# Surrogate-model predictions for possibly hypothetical materials (not simulated directly)

AlAs0.25Sb0.75/In0.0625Al0.9375Sb heterostructure, (001) orientation, at the in-plane lattice constant of In0.375Al0.625As by ML-HSE06+SOC (remark: this method failed a lab check) → VBM of AlAs0.25Sb0.75 relative to In0.0625Al0.9375Sb -0.27 eV
amorphous 78SiO2–22SrO (mol%) by ML-r2SCAN+rVV10 (remark: a learned potential made the glass) → Young modulus 62 GPa